Learned estimates of DFT results for real and hypothetical materials

ML-r2SCAN run on V6CoAl [No. 200] finished: ΔHf = -0.15 eV per atom
ML-r2SCAN run on Al3Pb in contact with a-ZrO2 (remark: a learned potential made the glass) finished: unrelaxed Wad = 1.54 J/m²
ML-r2SCAN+rVV10 run on Ir(111) bonded to rutile-structured ZnF2(110) (remark: this method failed a lab check) finished: separation work = 0.70 J/m²
ML-HSE06 + spin-orbit coupling run on SiGe (Ge content 96.875%)/AlGaP (Al content 50%) heterojunction, strained to GaAs0.3125P0.6875 (110) (remark: this method failed a lab check) finished: Ec(Al0.5Ga0.5P) - Ec(Si0.03125Ge0.96875) = 0.13 eV
ML-r2SCAN run on Y2ZrMn2Ge2P [No. 216], (311) face finished: γ_surf = 1.22 J/m²
ML-r2SCAN+rVV10 run on amorphous Ta96Ni4 oxide (remark: a learned potential made the glass) finished: E = 93 GPa
ML-r2SCAN with HSE06 band edges run on Cs3Y(PO4)2 [No. 4], Zr(Y) center (remark: further charges may be stable) finished: (+1/0) charge transition level above the VBM = 5.23 eV
ML-r2SCAN run on Ho2SiNi2As3 [No. 4] (remark: 4f levels left out) finished: estimated energy gap = 0.00 eV
ML-PBEsol run on Zr3Cu2Al [No. 123], (001) face finished: γ_surf = 1.89 J/m²
ML-r2SCAN+rVV10 run on RuTaO5 [No. 36] finished: estimated energy gap = 0.49 eV
ML-r2SCAN, quasi-harmonic to first order run on Pd5Al6 [No. 71] finished: αV/3 at 300 K (r2SCAN) = 12.2 ppm/°C
ML-HSE06 run on InAl3N4 [Cm], N on Al's site (remark: further charges may be stable) finished: acceptor ionization energy (0/-1) = 2.20 eV
ML-r2SCAN run on amorphous aluminum-boron (87 at.% Al and 13 at.% B) (remark: a learned potential made the glass; the modulus is about 15% above a fully relaxed glass's) finished: E = 89 GPa
ML-r2SCAN run on Ag2UO2(SeO3)2 [No. 14] finished: αV/3 at 300 K = 13.6 ppm/°C
ML-r2SCAN+rVV10 run on BL ZnGa2Se4 (remark: this method failed a lab check) finished: work of adhesion (Wad) = 0.302 J/m²
ML-r2SCAN run on La3Zr3Ga6Ir2 [C2/m] finished: ΔHf = -0.74 eV per atom
ML-r2SCAN run on ZnO(000-1) contacted by ScOs finished: energy per unit interface area = -3.41 J/m²
ML-r2SCAN+rVV10 run on amorphous Si27.5K17.6O37.4N17.6 (remark: a learned potential made the glass) finished: E = 59 GPa
ML-r2SCAN+rVV10 run on α-W(110) grown on cubic BaZrO3(110), lattice match 2 (remark: this method failed a lab check) finished: ideal work of separation (W_sep) = 1.89 J/m²
ML-r2SCAN with HSE06's shift run on amorphous Al-Sr-Ga-Hf-O (cation ratio Al:Sr:Ga:Hf = 65:22:9:4) (remark: a learned potential made the glass; this method failed a lab check) finished: estimated band gap energy by the Tauc method = 5.17 eV
ML-r2SCAN+rVV10 run on BL TaNi2Te2 (remark: this method failed a lab check) finished: work of adhesion (Wad) = 0.371 J/m²
ML-r2SCAN run on BaS [Pm-3m], (211) surface finished: E_vac − E_VBM = 4.08 eV
ML-r2SCAN run on Ag2HfTiO5 [No. 1], (011) face finished: E_vac − E_VBM = 5.93 eV
ML-r2SCAN+rVV10 with HSE06 band edges run on orthorhombic Ba2ZnAs2(010) contacted by hcp Er(10-11) (remark: this method failed a lab check; 4f levels left out) finished: electron barrier height = 0.08 eV